Approximate values: calculated results with some random noise added.

Approximate hybrid DFT (HSE06) puts the max. E_TS over solute jumps for N migration by the vacancy mechanism in Y3Al5O12 (Ia-3d, garnet, on O's site, paired with a vacancy of O, charge +1) at about 1.13 eV.
The table lists the approximate DFT (r2SCAN) grain-boundary segregation free energy ΔG_seg for Ta with Pb in solid solution (700 K) as about -0.6 eV.
Here the interfacial work of separation for GeS(100)/HfSe₂(0001) is given by approximate r2SCAN+rVV10 as 0.69 J m-2.
The metastable (1+/0) charge transition level above the VBM for a P substitutional on Si in β-Si₃N₄, according to approximate hybrid DFT (HSE06), is about 4.61 eV.
Within the approximate r2SCAN (Ansatz, on a learned potential's structure, mesh ang: 23) approximation, the segregation energy per defect for a Σ3(111) grain boundary in Mo with its tight atom taken out takes the value -3.28 eV.
The approximate hybrid DFT (HSE06) prediction for the max. E_TS over solute jumps of vacancy-assisted diffusion of substitutional F on O sites in α-quartz GeO₂ (P3₁21, trigonal, charge state +1) is 2.7 eV.
For the In₀.₉₃₇₅Ga₀.₀₆₂₅As–AlAs₀.₂₅Sb₀.₇₅ heterointerface on a (001) AlAs₀.₂₅Sb₀.₇₅ substrate, we find the approximate HSE06 + spin-orbit coupling valence band offset of In₀.₉₃₇₅Ga₀.₀₆₂₅As with respect to AlAs₀.₂₅Sb₀.₇₅ to be -0.24 eV.
Based on approximate r2SCAN with hybrid band edges, the ΔE_v (barrier for holes) for a-Ti₀.₆Ga₀.₄O₁.₈ on top of 4H-SiC (remark: a learned potential made the glass) is estimated at about 2.59 eV.
This section concerns the Ba₀.₅Ca₀.₅Zr₀.₂₅Sn₀.₇₅O₃–PbZr₀.₅Ti₀.₅O₃ heterointerface on a (001) PbZr₀.₅Ti₀.₅O₃ substrate (remark: this method failed a lab check: barrier for electrons), whose conduction band offset of PbZr₀.₅Ti₀.₅O₃ with respect to Ba₀.₅Ca₀.₅Zr₀.₂₅Sn₀.₇₅O₃ in approximate dielectric-dependent hybrid + spin-orbit coupling is -0.28 eV.
Method: approximate hybrid DFT (HSE06); property: complex binding energy (isolated defects minus complex) for C(Si)[0] + Va(Si)[2-] -> (C(Si)–Va(Si))[2-]; structure: a complex of a C substitutional on Si and a vacant Si site in alpha-quartz SiO₂ (remark: C_Si–v_Si(-2) has rearranged away from the named sites; the host may rearrange around C_Si–v_Si(-2); C_Si–v_Si(-2) may not be converged; C_Si–v_Si can rearrange into a lower defect; the host may rearrange around v_Si(-2)); value: 1.50 eV.
The approximate hybrid DFT (HSE06) data give the metastable (0/1-) charge transition level below the CBM for Al on Zr's site next to Ga on Hf's site in HfZrO4 (Pc, an ordered alloy) (remark: the host may rearrange around Al_Zr–Ga_Hf(0)) as 3.7 eV.
For substitutional Te on the N site at the Al₀.₂₅Ga₀.₇₅N/GaN(0001) interface (2.85·10¹⁴ at./cm²), approximate DFT (r2SCAN) gives the segregation energy from bulk Al₀.₂₅Ga₀.₇₅N as -0.30 eV.
Note on a complex of Be on a lattice site and P on a lattice site in diamond (C): complex binding energy (isolated defects minus complex) for neutral pair from neutral constituents with approximate hybrid DFT (HSE06) is about 4.7 eV.
For reference, the approximate r2SCAN+rVV10 with HSE06 band edges valence band offset of RbSmSe₂ with respect to BaCu₂Se₂ for the RbSmSe₂(101̄4)/BaCu₂Se₂(001) interface (remark: 4f levels left out) is -0.95 eV.
Applied to P4mm PbTiO3(100) on Pm-3m CsPbBr3(110), approximate r2SCAN+rVV10 with HSE06 band edges gives the conduction band offset of PbTiO₃ with respect to CsPbBr₃ as about 0.63 eV.
